The following values are all machine-learning estimates of the named functional's results, rather than calculations or measurements. Some random noise has been added.

ML-estimated HSE06 total binding energy (neutral cluster relative to all its separate neutral parts, positive if bound) for a vacancy with two As and two Se on neighbouring lattice sites in Si (Fd-3m): 8.94 eV.
Applied to the Au_Ge substitutional defect with a single Cr interstitial as its nearest neighbour in SiGe, ordered as zinc blende (the real alloy is random), ML-estimated HSE06 gives the pair binding energy (neutral charge states, negative if unbound) as 2.1 eV.
This section concerns a substitutional Mn atom paired with a single vanadium interstitial at nearest-neighbour distance in germanium, whose neutral-pair binding energy in ML-estimated HSE06 is 3.0 eV.
The table lists the ML-estimated HSE06 binding energy (energy released when two neutral defects form a neutral pair) for the Nb_Si substitutional defect adjacent to Ba on the Si sublattice in silicon as 3.6 eV.
Based on ML-estimated HSE06, the total complex binding energy (summed formation energies of the neutral constituents minus that of the neutral cluster) for a dopant-vacancy complex of composition As2V in silicon is estimated at about 3.6 eV.
The entry for a pair of adjacent defects in SiGe comprising the Bi_Ge substitutional defect and Li at a site normally held by Ge (remark: all defects neutral) records the ML-estimated HSE06 pair binding energy as 2.3 eV.
The ML-estimated HSE06 result for the binding energy (drop in energy from two distant neutral defects to one neutral pair) of substitutional Re on the Si site and P at a site normally held by Ge side by side in SiGe is 2.2 eV.
Next is a cluster of one S and three Bi substituted next to a vacancy in silicon, where ML-estimated HSE06 puts the total binding energy (neutral cluster relative to all its separate neutral parts, positive if bound) at 8.14 eV.
With ML-estimated HSE06, the pair binding energy for substitutional W on the Si site with the Fe_Si substitutional defect as its nearest neighbour in SiGe (F-43m) (remark: all defects neutral) is 0.5 eV.
Modelling Zr on a host lattice site in the first coordination shell of a vacancy in Ge (Fd-3m) (remark: all defects neutral) with ML-estimated HSE06, one finds that the pairwise binding energy is 2.74 eV.
Entry for an extra B atom between lattice sites bound to the vacancy-centred N4V cluster in germanium: ML-estimated HSE06 sequential binding energy (energy with which the preformed neutral cluster holds one further neutral interstitial) = 3.95 eV.
Using ML-estimated HSE06, we find that the defect-defect binding energy for Y substituting for Ge and a single Al interstitial in adjacent positions in the SiGe lattice (remark: all defects neutral) is about 2.49 eV.
For Li at a site normally held by Si directly beside one Ni atom in place of a host Ge atom in SiGe, ordered as zinc blende (the real alloy is random), we find the ML-estimated HSE06 neutral-pair binding energy (positive when the pair is more stable than its separate neutral parts) to be 1.07 eV.
For the vacancy-dopant cluster BiS3V in Si (Fd-3m), the overall cluster binding energy (all species neutral, positive when more stable than the fully separated parts) expected from ML-estimated HSE06 is 10.5 eV.
With exchange and correlation described by ML-estimated HSE06, the stepwise interstitial binding energy for the defect in germanium made by adding an interstitial C atom to a dopant-vacancy complex of composition SV (remark: all defects neutral) is about 3.5 eV.
